Output of a DFT surrogate for known or invented materials

At the ML-DFT (r2SCAN) level, BCu2Pt2Zn (space group P1) shows an interband contribution to ε2 at 0.75 eV of 37.
At the ML-DFT (r2SCAN) level, B4Ba8Ga7InIr8 (space group I4/mmm) shows an interband contribution to ε2 at 0.75 eV of 21.
According to ML-DFT (r2SCAN), InIr3Ni2 (space group P4/mmm) has an interband contribution to ε2 at 0.75 eV of 78.
According to ML-DFT (r2SCAN), AuNi3 (space group Immm) has an interband contribution to ε2 at 0.75 eV of 47.
According to ML-r²SCAN+rVV10, HfLa8P3Te4 (space group R-3m) has an interband contribution to ε2 at 0.75 eV of 24.
At the ML-DFT (r2SCAN) level, Tm5ScGa2Pd3Ru2 (space group Cmmm) shows an interband contribution to ε2 at 0.75 eV of 44.
According to ML-DFT (r2SCAN), Hf3In7La21Zr9 (space group Cm) has an interband contribution to ε2 at 0.75 eV of 66.
According to ML-DFT (r2SCAN), Hf6NbTm (space group Amm2) has an interband contribution to ε2 at 0.75 eV of 57.
At the ML-DFT (r2SCAN) level, Cu8InSbTe6 (space group Imm2) shows an interband contribution to ε2 at 0.75 eV of 16.
According to ML-DFT (r2SCAN), C2GePtTa4Yb (space group P42mc) has an interband contribution to ε2 at 0.75 eV of 45.
At the ML-DFT (r2SCAN) level, Ca2CuRh4Sn3 (space group P-4m2) shows an interband contribution to ε2 at 0.75 eV of 50.
According to ML-DFT (r2SCAN), Ga2In2Mg3 (space group Immm) has an interband contribution to ε2 at 0.75 eV of 72.